Estimated by a model fitted to DFT

formula; system; functional; result
monoclinic HfO2; Lu_Hf-Be_i pair; ML-predicted HSE06; complex binding energy with E_F at mid-gap 0.67 eV
SiC; 0 state of vacancy-assisted Lu on Si sites (with V_Si), 4H; ML-predicted r2SCAN; energy barrier for diffusion (excluding formation) 5.07 eV
θ-Al2O3; C_O substitution next to a Li_i interstitial; ML-predicted HSE06; complex binding energy for total charge -1 2.01 eV